Estimates only: a machine-learned model predicted what each named method would give, and no value below is a calculation or measurement. Some random noise has been added.

When Y3Si5 on SiGe(110) with an interstitial O atom at the interface (remark: an idealized interface) is treated with ML-estimated r2SCAN, the interface segregation energy (lowest-energy interface site minus semiconductor bulk site) is about -1.55 eV.
The ML-estimated r2SCAN+rVV10 prediction for the relaxed separation work of Sn(100) bonded to TiSi2(010) (C54 structure) with F impurities at 8.2e14 cm⁻² in between (remark: this method has passed no lab check, and failed one on pairs that react) is about 0.5 J/m².
We report the ML-estimated r2SCAN+rVV10 relaxed work of separation (cost per unit area of detaching the film, with the impurity on the more favourable face) for a film of W(110) on ZnO(10-10) (wurtzite structure) with H impurities at 7.0e14 cm⁻² at the interface (remark: this method failed a lab check: a work of adhesion's change between two substrates) as 1.6 J/m².
The neutral-pair binding energy (positive when the pair is more stable than its separate neutral parts) that ML-estimated HSE06 assigns to the Mo interstitial paired with the C-on-Ge substitution at nearest-neighbour distance in Ge (Fd-3m) is 1.4 eV.
Within the ML-estimated r2SCAN approximation, the work of separation (relaxed, with the impurity staying on whichever surface gives the lower energy) for an overlayer of Ir(111) on KCl(001) (rock salt structure) with 1/2 ML of S at the buried interface (remark: not checked against measurements) takes the value 0.1 J/m².
For the work of separation (relaxed, with the impurity staying on whichever surface gives the lower energy) of an overlayer of TiAl(101) on IrO2(100) (rutile structure) with H at a dose of 4.2e14 cm^-2 at the buried interface (remark: not checked against measurements), ML-estimated r2SCAN yields about 4.5 J/m2.
The work of adhesion (energy per area to part the interface into relaxed surfaces, leaving the impurity where the energy is lower) for Be(0001) in contact with rock salt-type KBr(110) across an interface containing 5.5 atoms of S per square nanometre (remark: this method failed a lab check: a work of adhesion's change between two substrates), according to ML-estimated r2SCAN+rVV10, is 0.3 J/m2.
According to ML-estimated r2SCAN+rVV10, the relaxed adhesion energy (work per area to split the interface, minimized over which surface keeps the impurity) for Ce(111) in contact with α-MoB-type MoB(110) across an interface containing O at an areal density of 10.7 nm^-2 (remark: this method has passed no lab check, and failed one on pairs that react) equals 1.81 J/m2.
Result for the Bi-on-Si substitution placed at the ZrPt3 (relaxed from COD 1522858)-on-SiGe(001) interface (remark: an idealized interface), ML-estimated r2SCAN level, energy of segregation (dopant at the optimal interface site minus dopant in the semiconductor): -0.4 eV.
With exchange and correlation described by ML-estimated HSE06, the binding energy (neutral pair relative to its separate neutral parts, positive if bound) for the 1NN complex of P occupying one O site with an interstitial Cr atom in monoclinic ZrO2 is about 3.8 eV.
In the ML-estimated r2SCAN description of the Al(111)/HfC(110) (rock salt structure) interface after the addition of S impurities at 6.0e14 cm⁻² (remark: not checked against measurements), the impurity-modified work of separation is 1.93 J/m2.
The ML-estimated HSE06 functional places the complex binding energy (sum of the two neutral formation energies minus that of the neutral pair) for a complex of the Ni_i defect and Pt at an interstitial site at nearest-neighbour separation in MoS2 (P63/mmc) at 0.83 eV.
In ML-estimated r2SCAN, the interface segregation energy (lowest-energy interface site minus semiconductor bulk site) associated with an interface between WB and Si(110) containing Te substituting for Si (remark: an idealized interface) is about -2.2 eV.
